| Crystal | Symmetry | System | Functional | Heat of solution from its element [eV] |
|---|---|---|---|---|
| gallium | #194 | Se at infinite dilution | ML-r2SCAN meta-GGA | 0.5 |